Rough figures, taken from calculations and perturbed at random.

The valence-band offset (bottom layer minus the top layer) that approximate r2SCAN+rVV10 with HSE06 band edges assigns to a vertical MoxW1−xTe2 (x = 0.5)/MoTeS heterostructure of monolayers (remark: this method failed a lab check: barrier for holes) is -1.4 eV.
The approximate r²SCAN data give the Ea for diffusion for vacancy-mediated Mg diffusion on the Ir sublattice in Ir as 4.27 eV.
When Ca on Al's site next to Ca on Al's site in alpha-Al2O3 (R-3c) is treated with approximate HSE06, the (-1/-2) level relative to the valence band maximum is about 2.1 eV.
Checked the approximate r²SCAN metastable (-1/-2) level relative to the valence band maximum for a N atom occupying an O lattice site neighboring a N atom occupying an O lattice site in θ-Al2O3 and got 2.5 eV.
With exchange and correlation described by approximate r²SCAN, the binding energy of the solute-vacancy pair (positive when bound) for vacancy-mediated Pd diffusion on the Pt sublattice in Pt is about 0.0 eV.
Our approximate r2SCAN+rVV10 with HSE06 band edges estimate of the valence-band offset (film minus the substrate) for ScNiBi(110) on top of KO(010) is 3.01 eV.
Within the approximate r2SCAN (VASP, relaxed, k points: 4) approximation, the ΔΦBn for the arsenic dopant replacing silicon at site 1 of atomic plane 4 (coordinated by 4 Si) at the interface between silicon and amorphous Zr0.50Si0.50, sample 1 takes the value about -0.93 eV.
Method: approximate HSE06; property: segregation energy E_seg from the GaAs interior; structure: the Al0.25Ga0.75As/GaAs(001) heterojunction with an interfacial P_As defect (1.56×10¹⁴ atoms/cm²); value: about -0.03 eV.
